Crystal & Space group & Case & Theory & Remark & Result \\
\hline
a-Fe63B25Ge8C4 & - & - & ML-DFT-r2SCAN & a learned potential made the glass & density (d) 7.19 g/cm^3 \\
non-crystalline Si0.9Mg0.1O1.03N0.58 & - & - & ML-DFT-r2SCAN & a learned potential made the glass & predicted band gap including tail states 3.59 eV \\
NaB6 & Pm-3m & - & ML-DFT-r2SCAN & - & Drude plasma energy ħΩ_p 4.41 eV \\
Ho2Nb3Si4 & Pnma & - & ML-DFT-r2SCAN & - & Drude plasma energy ħΩ_p 2.01 eV \\
GaAlSe2S & P-3m1 & - & ML-r2SCAN+rVV10, without spin-orbit coupling, over all directions & - & average electron effective mass 0.33 m_0 \\
Mn2AgS4 & C2/m & - & ML-DFT-HSE06 & - & predicted energy gap 0.00 eV \\
a-HfO2–NiFe interface & - & - & ML-DFT-r2SCAN & a learned potential made the glass & work of separation W_sep without relaxation 2.03 J/m2 \\
non-crystalline Zn0.45Hf0.4Al0.15O0.8N0.45 & - & - & ML-r2SCAN+rVV10 & a learned potential made the glass & elastic modulus (E) 129 GPa \\
Ca3SrAs2O9 & P2_1 & v_Ca migration, ion charge: 2, path: the easiest & ML-r2SCAN on a learned potential's paths & - & activation barrier for hopping 1.11 eV \\
CaSb2Te4 & R3m & v_Te[0], Te-rich chemical potentials & ML-r2SCAN+rVV10 & - & formation enthalpy 1.76 eV \\
amorphous Si60Ca40 oxynitride with 28% N & - & - & ML-DFT-r2SCAN & a learned potential made the glass & static dielectric constant ε_0 9.5 \\
non-crystalline Si50Se41Sb9 & - & - & ML-r2SCAN+D3 & a learned potential made the glass & E_form -0.20 eV atom⁻¹ \\